A fitted model's guesses for known or invented materials

MoNi4 on SiGe(110) by ML-r2SCAN => interface energy -0.2 J/m²